Surrogate-model predictions

| compound | symmetry | system | theory | result |
|---|---|---|---|---|
| alpha-aluminum oxide | - | Li-on-Al substitution paired with a S-on-O substitution | ML-estimated HSE06 | binding energy (positive if they attract) (Fermi level at the valence band's top) 4.79 eV |
| HZO | Pc, #7 | O vacancy paired with a Mn interstitial, ordered alloy phase | surrogate HSE06 | binding energy (positive if they attract) (v_O(-1) + Mn_i(-1) → v_O–Mn_i(-2)) 1.05 eV |
| rhombohedral perovskite LAO | - | Be-on-Al substitution paired with a Zr-on-La substitution | estimated HSE06 | binding energy (positive if they attract) (Be_Al(-1) + Zr_La(0) → Be_Al–Zr_La(-1)) 0.16 eV |
| wurtzite zinc oxide | P6_3mc, #186 | Fe-on-Zn substitution paired with a Mn interstitial | estimated HSE06 | binding energy (positive if they attract) (between neutral defects) 0.61 eV |
| diamond (carbon) | - | N at a substitutional site paired with a Na interstitial | ML-HSE06 | binding energy (positive if they attract) (between neutral defects) 3.41 eV |
| wurtzite AlN | P63mc | Mg on Al's site next to Sc on Al's site | ML-estimated HSE06 | binding energy (positive if they attract) (Fermi level at the valence band's top) 0.04 eV |
| hexagonal gallium nitride | - | C-on-Ga substitution paired with a F-on-N substitution | estimated HSE06 | binding energy (positive if they attract) (C_Ga(+1) + F_N(0) + e⁻ → C_Ga–F_N(0)) 2.12 eV |
| α-quartz germania | P3_121, #152 | C-on-Ge substitution paired with a K interstitial | surrogate HSE06 | binding energy (positive if they attract) (C_Ge(0) + K_i(+1) → C_Ge–K_i(+1)) 0.48 eV |
| monoclinic gallium(III) oxide | - | C-on-Ga substitution paired with a Li interstitial | estimated HSE06 | binding energy (positive if they attract) (between neutral defects) 0.92 eV |
| zinc-blende ZnS | F-43m | Cl on S's site next to Ti on Zn's site | ML-predicted HSE06 | binding energy (positive if they attract) (between neutral defects) 0.97 eV |
| zincblende gallium arsenide | - | Y-on-Ga substitution paired with an As vacancy | ML-HSE06 | binding energy (positive if they attract) (Y_Ga(0) + v_As(+1) → Y_Ga–v_As(+1)) 0.79 eV |
| diamond cubic Si | Fd-3m | Se on Si's site next to interstitial Cu | ML-HSE06 | binding energy (positive if they attract) (Fermi level at the conduction band's bottom) 0.78 eV |
| A-lanthana | - | As-on-O substitution paired with a Ti-on-La substitution | ML-estimated HSE06 | binding energy (positive if they attract) (As_O(+5) + Ti_La(+1) → As_O–Ti_La(+6)) 0.81 eV |
| CuAu-I ordered InGaAs2 | P-4m2 | Sr on In's site next to Zn on In's site, an ordered alloy | ML-estimated HSE06 | binding energy (positive if they attract) (Sr_In(-1) + Zn_In(-1) + 2 h⁺ → Sr_In–Zn_In(0)) 0.04 eV |
| hafnia | Pca2_1, #29 | Y-on-Hf substitution paired with a Mn interstitial | ML-estimated HSE06 | binding energy (positive if they attract) (Fermi level at mid-gap) 0.37 eV |
| cubic Sc2O3 | Ia-3 | B on Sc's site next to interstitial O | ML-HSE06 | binding energy (positive if they attract) (B_Sc(0) + O_i(+1) → B_Sc–O_i(+1)) 1.01 eV |
| HfSiO4 | I41/amd | Zn on Si's site next to a vacancy of Hf | ML-HSE06 | binding energy (positive if they attract) (Zn_Si(-2) + v_Hf(-2) → Zn_Si–v_Hf(-4)) -0.39 eV |
| zincblende SiGe | - | As-on-Si substitution paired with a C interstitial, ordered alloy phase | ML-estimated HSE06 | binding energy (positive if they attract) (As_Si(+1) + C_i(-1) → As_Si–C_i(0)) 0.59 eV |
| 4H-silicon carbide | - | F-on-C substitution paired with an In-on-Si substitution | ML-predicted HSE06 | binding energy (positive if they attract) (Fermi level at the conduction band's bottom) 1.37 eV |
| 2H-tungsten diselenide | - | Be-on-W substitution paired with a Si-on-W substitution | ML-estimated HSE06 | binding energy (positive if they attract) (Be_W(-1) + Si_W(-1) → Be_W–Si_W(-2)) 0.37 eV |
| zincblende zinc selenide | - | F-on-Se substitution paired with a Sb-on-Zn substitution | ML-estimated HSE06 | binding energy (positive if they attract) (F_Se(+1) + Sb_Zn(-1) + e⁻ → F_Se–Sb_Zn(-1)) 1.44 eV |
| 2H-tungsten disulfide | - | In-on-W substitution paired with an O interstitial | estimated HSE06 | binding energy (positive if they attract) (between neutral defects) 0.21 eV |
| BN | F-43m | Se on N's site next to interstitial Fe | ML-HSE06 | binding energy (positive if they attract) (Se_N(+1) + Fe_i(-1) → Se_N–Fe_i(0)) 1.67 eV |
| zincblende gallium phosphide | - | Ba-on-Ga substitution paired with a Cd-on-Ga substitution | ML-predicted HSE06 | binding energy (positive if they attract) (Ba_Ga(+1) + Cd_Ga(-1) → Ba_Ga–Cd_Ga(0)) 0.48 eV |
| cubic indium(III) oxide | - | Be-on-In substitution paired with a Sn-on-In substitution | ML-predicted HSE06 | binding energy (positive if they attract) (Be_In(0) + Sn_In(+1) → Be_In–Sn_In(+1)) 0.15 eV |
| monoclinic ZrO2 | P21/c | In on Zr's site next to W on Zr's site | ML-HSE06 | binding energy (positive if they attract) (between neutral defects) 3.26 eV |
| magnesium oxide | Fm-3m, #225 | Ba-on-Mg substitution paired with a Be-on-Mg substitution | ML-HSE06 | binding energy (positive if they attract) (between neutral defects) 0.73 eV |
| IGZO | P2/m, #10 | Ti-on-Ga substitution paired with a Zn vacancy, ordered alloy phase | ML-estimated HSE06 | binding energy (positive if they attract) (Fermi level at the conduction band's bottom) 0.98 eV |
| 2H-molybdenum disulphide | - | Ta-on-Mo substitution paired with a Ta-on-Mo substitution | ML-HSE06 | binding energy (positive if they attract) (Ta_Mo(-1) + Ta_Mo(-1) → Ta_Mo–Ta_Mo(-2)) -0.54 eV |
| α-quartz silica | - | C-on-O substitution paired with a N interstitial | ML-predicted HSE06 | binding energy (positive if they attract) (C_O(-2) + N_i(-1) → C_O–N_i(-3)) -0.86 eV |
| wurtzite BeO | P63mc | B on Be's site next to Re on Be's site | ML-HSE06 | binding energy (positive if they attract) (B_Be(+1) + Re_Be(+2) → B_Be–Re_Be(+3)) -1.12 eV |